Machine-learning estimates, not calculations

According to estimated r²SCAN+rVV10, ZrO2 (001) [P4_2/nmc] with an YGa2 (0001) [P6/mmm] overlayer (remark: this method failed a lab check: work of separation) has a work of separation of 2.17 J/m².
According to estimated r²SCAN+rVV10, WN (0001) [P-6m2] with a Hf (10-11) [P6_3/mmc] overlayer has a work of separation of 5.73 J/m².
At the estimated r²SCAN+rVV10 level, Cmcm YGe(111) on Pmc21 InGaN2(100) [wurtzite (11-20)] (remark: this method failed a lab check: work of separation) shows a work of separation of 2.17 J/m².
At the estimated r²SCAN+rVV10 level, TaN (10-10) [P-6m2] with a Pd (110) [Fm-3m] overlayer shows a work of separation of 2.66 J/m².
According to estimated r²SCAN+rVV10, Y5Si3 (10-10) [P6_3/mcm] with a Cd (0001) [P6_3/mmc] overlayer has a work of separation of 1.94 J/m².
At the estimated r²SCAN+rVV10 level, ThN (111) [Fm-3m] with a Tb (10-10) [P6_3/mmc] overlayer shows a work of separation of 3.02 J/m².
According to estimated r²SCAN+rVV10, YH2 (110) [Fm-3m] with a Ni3P (110) [I-4] overlayer has a work of separation of 2.15 J/m².
According to estimated r²SCAN+rVV10, MgAl2O4 (110) [Fd-3m] with a Ca3WO6 (010) [P2_1/c] overlayer has a work of separation of 2.64 J/m².
At the estimated r²SCAN+rVV10 level, Pm-3m HoMg(100) on P6/mmm LaCu2(10-11) shows a work of separation of 2.16 J/m².
According to estimated r²SCAN+rVV10, KTaO3 (110) [Pm-3m] with a SrZrO3 (001) [Pnma] overlayer has a work of separation of 2.51 J/m².
According to estimated r²SCAN+rVV10, BaAu2O4 (112) [I4_1/a] with an In (001) [I4/mmm] overlayer (remark: this method failed a lab check: work of separation) has a work of separation of 2.96 J/m².
According to estimated r²SCAN+rVV10, Ti (0001) deposited on TaN-terminated ε-TaN-type TaN (11−21) (remark: this method has passed no lab check, and failed one on pairs that react) has a work of separation of 4.34 J/m².
At the estimated r²SCAN+rVV10 level, K2PtCl6 (110) [Fm-3m] with a Co2FeAl (110) [Fm-3m] overlayer (remark: this method failed a lab check: work of separation) shows a work of separation of 1.13 J/m².
According to estimated r²SCAN+rVV10, Pm-3m HoRh(111) on I4/mcm Ta2B(001) has a work of separation of 4.29 J/m².
At the estimated r²SCAN+rVV10 level, CoB (210) [Pnma] with a LaZn (110) [Pm-3m] overlayer shows a work of separation of 3.2 J/m².
According to estimated r²SCAN+rVV10, TmAu (110) [Pm-3m] with a ScNi2 (111) [Fd-3m] overlayer has a work of separation of 3.12 J/m².
At the estimated r²SCAN+rVV10 level, TiPtSn (100) [F-43m] with a Pd13Te3 (100) [Fd-3m] overlayer (remark: this method failed a lab check: work of separation) shows a work of separation of 3.4 J/m².
According to estimated r²SCAN+rVV10, HfTe5 (010) [Cmcm] with a Fe (110) [Im-3m] overlayer has a work of separation of 1.38 J/m².
At the estimated r²SCAN+rVV10 level, Sn (100) [I4_1/amd] with a Ta (100) [Im-3m] overlayer shows a work of separation of 3.16 J/m².
At the estimated r²SCAN+rVV10 level, P63/mmc Nb4AlC3(0001) on I4/mmm Ca4As2O(101) (remark: this method failed a lab check: work of separation) shows a work of separation of 1.8 J/m².
According to estimated r²SCAN+rVV10, HfO2 (110) [Fm-3m] with a WC (10-11) [P-6m2] overlayer (remark: this method failed a lab check: work of separation) has a work of separation of 2.12 J/m².
At the estimated r²SCAN+rVV10 level, Sb(0001) on WSi-ended W5Si3(110) (W5Si3 structure) (remark: this method has passed no lab check, and failed one on pairs that react) shows a work of separation of 2.21 J/m².
At the estimated r²SCAN+rVV10 level, I4/mmm Pt2Si(101) on Cmc21 WP2(010) shows a work of separation of 1.83 J/m².
At the estimated r²SCAN+rVV10 level, Pm-3m YbIn(100) on P-3m1 HfS2(0001) (remark: this method failed a lab check: work of separation) shows a work of separation of 1.62 J/m².
According to estimated r²SCAN+rVV10, BaAu2O4 (110) [I4_1/a] with a CsCl (110) [Pm-3m] overlayer has a work of separation of 0.31 J/m².
At the estimated r²SCAN+rVV10 level, P-421c Pd4Se(100) on P42/mnm IrO2(101) shows a work of separation of 2.17 J/m².
According to estimated r²SCAN+rVV10, YFeO3 (100) [Pnma] with a Ru2Si (010) [Pnma] overlayer (remark: this method failed a lab check: work of separation) has a work of separation of 2.12 J/m².
At the estimated r²SCAN+rVV10 level, K3Bi (0001) [P6_3/mmc] with a Ti3O (10-10) [P-31c] overlayer (remark: this method failed a lab check: work of separation) shows a work of separation of 1.01 J/m².
According to estimated r²SCAN+rVV10, Ge4As2Te7 (0001) [R-3m] with a LaZn (110) [Pm-3m] overlayer (remark: this method failed a lab check: work of separation) has a work of separation of 1.46 J/m².
According to estimated r²SCAN+rVV10, Zr5Ge3 (10-10) [P6_3/mcm] with a HfSi2 (010) [Cmcm] overlayer has a work of separation of 4.09 J/m².
According to estimated r²SCAN+rVV10, CdSe (11-20) [P6_3mc] with a Bi2GeTe4 (0001) [R-3m] overlayer has a work of separation of 0.21 J/m².
At the estimated r²SCAN+rVV10 level, P6/mmm HfB2(10-11) on P63/mmc Lu(10-10) shows a work of separation of 3.41 J/m².